{"formula": "Pd2Si on β-Ga2O3(001)", "xc": "ML-r2SCAN with HSE06 band edges", "remark": "this method failed a lab check", "ΦBn [eV]": 0.65}
{"formula": "ZnO(000-1) covered by Mo2B", "xc": "ML-r2SCAN with HSE06 band edges", "remark": "this method failed a lab check", "ΦBn [eV]": -0.02}
{"formula": "AuGa2 on AlGaN2(10-10)", "xc": "ML-r2SCAN with HSE06 band edges", "remark": "this method failed a lab check", "ΦBn [eV]": 1.83}
{"formula": "c-BN(001) covered by Sc5Si3", "xc": "ML-r2SCAN with HSE06 band edges", "remark": "this method failed a lab check", "ΦBn [eV]": 3.20}
{"formula": "diamond(001) covered by BePd", "xc": "ML-r2SCAN with HSE06 band edges", "remark": "this method failed a lab check", "ΦBn [eV]": 4.54}
{"formula": "CuAl2 on ZnS(001)", "xc": "ML-r2SCAN with HSE06 band edges", "remark": "this method failed a lab check", "ΦBn [eV]": 1.01}
{"formula": "BAs(001) covered by HfGa3", "xc": "ML-r2SCAN with HSE06 band edges", "remark": "this method failed a lab check", "ΦBn [eV]": 1.18}
{"formula": "BeTe(001) covered by Zr3Ir", "xc": "ML-r2SCAN with HSE06 band edges", "remark": "this method failed a lab check", "ΦBn [eV]": 1.62}
{"formula": "AlN(10-10) covered by NbGe2", "xc": "ML-r2SCAN with HSE06 band edges", "remark": "this method failed a lab check", "ΦBn [eV]": 2.38}
{"formula": "AuPb2 on AlGaN2(000-1)", "xc": "ML-r2SCAN with HSE06 band edges", "remark": "this method failed a lab check", "ΦBn [eV]": 2.96}
{"formula": "YAg on CdSe(000-1)", "xc": "ML-r2SCAN with HSE06 band edges", "remark": "this method failed a lab check", "ΦBn [eV]": -0.22}
{"formula": "CdS(0001) covered by YGa2", "xc": "ML-r2SCAN with HSE06 band edges", "remark": "this method failed a lab check", "ΦBn [eV]": -0.42}
{"formula": "Mo3Os on BeTe(001)", "xc": "ML-r2SCAN with HSE06 band edges", "remark": "this method failed a lab check", "ΦBn [eV]": 2.17}
{"formula": "Ge(110) covered by Er2Pt", "xc": "ML-r2SCAN with HSE06 band edges", "remark": "this method failed a lab check; 4f levels left out", "ΦBn [eV]": 0.51}
{"formula": "Lu5Si3 on c-BN(001)", "xc": "ML-r2SCAN with HSE06 band edges", "remark": "this method failed a lab check", "ΦBn [eV]": 3.21}
{"formula": "4H-SiC(0001) covered by Hf3Si2", "xc": "ML-r2SCAN with HSE06 band edges", "remark": "this method failed a lab check", "ΦBn [eV]": 0.94}